A fitted model's guesses for possibly hypothetical materials (not simulated directly)

monoclinic Sr9Hf4Ti2Sn3N18 [#12], calculated at 300 K by ML-r²SCAN -> lattice thermal diffusivity α_L 1.40 mm²/s
K6V4S3O9 [P1], at 300 K by ML-r²SCAN -> lattice thermal diffusivity α_L 0.46 mm²/s
monoclinic Ca2Fe2Ti4O13 [#12], calculated at 300 K by ML-r2SCAN+U -> lattice thermal diffusivity α_L 1.41 mm²/s
CsRbReH9 [Pnma], at 300 K by ML-r²SCAN -> lattice thermal diffusivity α_L 0.63 mm²/s
Ga2Te2Se [Cc], at 300 K by ML-r2SCAN+rVV10 -> lattice thermal diffusivity α_L 2.04 mm²/s
orthorhombic La2CuGaSe5 [#36], calculated at 300 K by ML-r2SCAN+rVV10 -> lattice thermal diffusivity α_L 0.80 mm²/s
monoclinic SrSnCO5 [#15], calculated at 300 K by ML-r²SCAN -> lattice thermal diffusivity α_L 1.07 mm²/s
NdYH2O4 [C2/c], at 300 K by ML-r²SCAN -> lattice thermal diffusivity α_L 1.65 mm²/s
hexagonal Y3AgGeSe7 [#173], calculated at 300 K by ML-r²SCAN -> lattice thermal diffusivity α_L 0.55 mm²/s
Sr3MgSn2 [Ibam], at 300 K by ML-r²SCAN -> lattice thermal diffusivity α_L 1.30 mm²/s
K2MnAs [Cmcm], at 300 K by ML-r²SCAN -> lattice thermal diffusivity α_L 1.08 mm²/s
triclinic K2Na2Pa6O17 [#2], calculated at 300 K by ML-r²SCAN -> lattice thermal diffusivity α_L 0.80 mm²/s
tetragonal Sr7V4Pt3O22 [#139], calculated at 300 K by ML-r²SCAN -> lattice thermal diffusivity α_L 0.97 mm²/s
TaMg3O2(SeO3)2I [Pmmn], at 300 K by ML-r2SCAN+rVV10 -> lattice thermal diffusivity α_L 1.45 mm²/s
tetragonal ZnSb2F12 [#84], calculated at 300 K by ML-r2SCAN+rVV10 -> lattice thermal diffusivity α_L 0.57 mm²/s
Cs2KP [P63/mmc], at 300 K by ML-r2SCAN+rVV10 -> lattice thermal diffusivity α_L 0.67 mm²/s
monoclinic Ge2VO6 [#15], calculated at 300 K by ML-r2SCAN+U -> lattice thermal diffusivity α_L 1.61 mm²/s
orthorhombic Cs2KZrSF5 [#62], calculated at 300 K by ML-r²SCAN -> lattice thermal diffusivity α_L 0.41 mm²/s
monoclinic BaSrMgCoGe4O12 [#14], calculated at 300 K by ML-r2SCAN+U -> lattice thermal diffusivity α_L 0.99 mm²/s
trigonal Ra3Te2S [#164], calculated at 300 K by ML-r2SCAN+rVV10 -> lattice thermal diffusivity α_L 2.88 mm²/s
monoclinic Na2ThGe2O7 [#15], calculated at 300 K by ML-r²SCAN -> lattice thermal diffusivity α_L 0.72 mm²/s
AgScS2 [C2/m], at 300 K by ML-r²SCAN -> lattice thermal diffusivity α_L 0.86 mm²/s
rhombohedral Sr4ZrO6 [#167], calculated at 300 K by ML-r²SCAN -> lattice thermal diffusivity α_L 1.19 mm²/s
CoWO3(SeO4) [Cm], at 300 K by ML-r²SCAN -> lattice thermal diffusivity α_L 1.16 mm²/s
orthorhombic Nb(S2)(As2S6) [#64], calculated at 300 K by ML-r2SCAN+rVV10 -> lattice thermal diffusivity α_L 1.15 mm²/s
hexagonal Ca3Fe(CN)3 [#176], calculated at 300 K by ML-r²SCAN -> lattice thermal diffusivity α_L 1.32 mm²/s
trigonal YSbS3 [#143], calculated at 300 K by ML-r2SCAN+U -> lattice thermal diffusivity α_L 1.02 mm²/s
monoclinic Sr3CuIrO6 [#15], calculated at 300 K by ML-r²SCAN -> lattice thermal diffusivity α_L 1.76 mm²/s
monoclinic Cs2Ag2PaI4 [#12], calculated at 300 K by ML-r2SCAN+rVV10 -> lattice thermal diffusivity α_L 0.333 mm²/s
ScHfSbO6 [P-31c], at 300 K by ML-r²SCAN -> lattice thermal diffusivity α_L 3.40 mm²/s
trigonal MgZnNiF6 [#162], calculated at 300 K by ML-r2SCAN+U -> lattice thermal diffusivity α_L 2.45 mm²/s
orthorhombic Sc3PtO6 [#43], calculated at 300 K by ML-r²SCAN -> lattice thermal diffusivity α_L 2.60 mm²/s